Estimated by a model fitted to DFT

Task: estimate the estimated r2SCAN+rVV10 result for Pm-3m NbO (100) on top of Pnma PdGe (011).
Answer: ideal work of separation (W_sep) 2.86 J/m2

Task: estimate the estimated r2SCAN+rVV10 result for P6222 NbSi2 (10-11) on top of Fm-3m Rh (111).
Answer: ideal work of separation (W_sep) 4.74 J/m2